Surrogate-model predictions

When fcc Cu (110) grown on hexagonal Ta3AlC2 (0001) is calculated with ML-r2SCAN+rVV10, the separation work is 4 J m-2.
We ran ML-r2SCAN+rVV10 on Pm-3m PrHg(100) on Pm-3m BaZrO3(100) (remark: this method failed a lab check: work of separation) and found that its separation work is 1.71 J m-2.
We ran ML-r2SCAN+rVV10 on monoclinic MoO2 (10-1) grown on hexagonal Co (0001) and found that its separation work is 2.1 J m-2.
When Pm-3m TiTc(110) on P63mc BeO(11-20) is calculated with ML-r2SCAN+rVV10 (remark: this method failed a lab check: work of separation), the separation work is 1.22 J m-2.
We ran ML-r2SCAN+rVV10 on cubic TiC (100) grown on tetragonal AgAlSe2 (101) (remark: this method failed a lab check: work of separation) and found that its separation work is 1 J m-2.
When orthorhombic Y3Ge5 (011) grown on tetragonal ZrH2 (101) is calculated with ML-r2SCAN+rVV10, the separation work is 1.97 J m-2.
When Rh(111) on W-ended WC(0001) (tungsten carbide structure) is calculated with ML-r2SCAN+rVV10 (remark: this method has passed no lab check, and failed one on pairs that react), the ideal work of separation (W_sep) is 5.76 J m-2.
When face-centered cubic Al (100) grown on B2 SmRh (110) is calculated with ML-r2SCAN+rVV10, the separation work is 2.93 J m-2.
We ran ML-r2SCAN+rVV10 on hexagonal TiB2 (10-12) grown on tetragonal FeNi (101) and found that its separation work is 4.39 J m-2.
When body-centered cubic Li (111) grown on CrSi2-type TaGe2 (0001) is calculated with ML-r2SCAN+rVV10, the separation work is 2.06 J m-2.
We ran ML-r2SCAN+rVV10 on tetragonal Ba2TiSi2O8 (110) grown on rhombohedral B6P (01-12) and found that its separation work is 1.8 J m-2.
We ran ML-r2SCAN+rVV10 on tetragonal NbP (001) grown on cubic PdCu3 (100) and found that its separation work is 3.97 J m-2.